Estimated by a model fitted to DFT

[estimated r²SCAN+rVV10] fcc Th(100)/cubic ZrRu(110): work of separation (WoS) = 3.05 J/m2
[estimated r²SCAN+rVV10] hexagonal ScB2(10-11)/hexagonal BeO(11-20) (remark: this method failed a lab check: work of separation): work of separation (WoS) = 0.74 J/m2
[estimated r²SCAN+rVV10] Pm-3m TbHg(110) on Cmcm Pd3S(111): work of separation (WoS) = 3.14 J/m2
[estimated r²SCAN+rVV10] Im-3m Li(110) on I4/mcm Zr2Si(001): work of separation (WoS) = 1.89 J/m2
[estimated r²SCAN+rVV10] Ir(111) on top of WO3(010) (monoclinic tungsten trioxide structure) (remark: this method failed a lab check: a work of adhesion's change between two substrates): interfacial cleavage energy = 0.64 J/m2
[estimated r²SCAN+rVV10] P6/mmm HfB2(10-11) on Aea2 Si2CN4(100) (remark: this method failed a lab check: work of separation): work of separation (WoS) = 2.11 J/m2
[estimated r²SCAN+rVV10] monoclinic Co2Al9(001)/monoclinic CuAl(001): work of separation (WoS) = 3.12 J/m2
[estimated r²SCAN+rVV10] Ce(001) on top of Y-ended YB2(11−21) (aluminium diboride structure) (remark: this method has passed no lab check, and failed one on pairs that react): interfacial cleavage energy = 1.91 J/m2
[estimated r²SCAN+rVV10] orthorhombic Zn2SnO4(100) [spinel (110)]/cubic SrO(100): work of separation (WoS) = 1.37 J/m2
[estimated r²SCAN+rVV10] enargite Cu3AsS4(110)/hexagonal AlN(10-10): work of separation (WoS) = 0.94 J/m2
[estimated r²SCAN+rVV10] Fm-3m HgF2(100) on P4/nmm SrHCl(001): work of separation (WoS) = 1.11 J/m2
[estimated r²SCAN+rVV10] I4/mcm W5Si3(100) on Pca21 HfO2(100) (remark: this method failed a lab check: work of separation): work of separation (WoS) = 1.85 J/m2
[estimated r²SCAN+rVV10] P63/mmc Sm(0001) on R-3m KPrO2(10-14) (remark: this method failed a lab check: work of separation): work of separation (WoS) = 0.7 J/m2
[estimated r²SCAN+rVV10] antiperovskite Ti3InN(111)/C15 PrMg2(111): work of separation (WoS) = 2.61 J/m2
[estimated r²SCAN+rVV10] C2/m Sb2AsS2(20-1) on I-42d CdSnAs2(100): work of separation (WoS) = 0.25 J/m2
[estimated r²SCAN+rVV10] fcc Co(111)/δ-NbN(100): work of separation (WoS) = 2.87 J/m2
[estimated r²SCAN+rVV10] rock-salt ThP(100)/orthorhombic TlF(100) (remark: this method failed a lab check: work of separation): work of separation (WoS) = 0.55 J/m2
[estimated r²SCAN+rVV10] tetragonal VNi3(112)/tetragonal Zr2Si(101): work of separation (WoS) = 4.05 J/m2
[estimated r²SCAN+rVV10] Ce(001) on top of Co-ended CoSi(111) (FeSi structure) (remark: this method has passed no lab check, and failed one on pairs that react): interfacial cleavage energy = 3.54 J/m2
[estimated r²SCAN+rVV10] cubic LaRu2(100)/monoclinic ZrSe3(001) (remark: this method failed a lab check: work of separation): work of separation (WoS) = 1.79 J/m2
[estimated r²SCAN+rVV10] δ-NbN(100)/rhombohedral KPrTe2(10-14) (remark: this method failed a lab check: work of separation): work of separation (WoS) = 0.86 J/m2
[estimated r²SCAN+rVV10] Fm-3m K2PtCl6(100) on P42/mmc PtS(101): work of separation (WoS) = 0.48 J/m2
[estimated r²SCAN+rVV10] cubic V3Sn(110)/cubic LaH2(111): work of separation (WoS) = 2.37 J/m2
[estimated r²SCAN+rVV10] Pnma CaSnO3(010) on P-4m2 CdZnTe2(001) [zincblende (100)]: work of separation (WoS) = 0.86 J/m2
[estimated r²SCAN+rVV10] hcp Os(10-11)/rhombohedral KSmS2(10-11) (remark: this method failed a lab check: work of separation): work of separation (WoS) = 1.46 J/m2
[estimated r²SCAN+rVV10] Pb(111) on top of SnO2(101) (rutile structure) (remark: this method failed a lab check: a work of adhesion's change between two substrates): interfacial cleavage energy = 1.01 J/m2
[estimated r²SCAN+rVV10] tetragonal LiOH(001)/MoSi2-type OsAl2(001): work of separation (WoS) = 0.63 J/m2
[estimated r²SCAN+rVV10] hexagonal Ti2AlC(0001)/orthorhombic HfGeTe4(010) (remark: this method failed a lab check: work of separation): work of separation (WoS) = 2.72 J/m2
[estimated r²SCAN+rVV10] Os(0001) on top of MgTiO3(10−14) (ilmenite structure) (remark: this method failed a lab check: a work of adhesion's change between two substrates): interfacial cleavage energy = 1.39 J/m2
[estimated r²SCAN+rVV10] AgMg(110) on ZnF2(110) (rutile structure) (remark: this method failed a lab check: a work of adhesion's change between two substrates): interfacial cleavage energy = 1.05 J/m2
[estimated r²SCAN+rVV10] tetragonal Ti4O5(101)/tetragonal Ta2Ni(211): work of separation (WoS) = 4.23 J/m2
[estimated r²SCAN+rVV10] hexagonal Zr(10-10)/hexagonal C(0001): work of separation (WoS) = 1.06 J/m2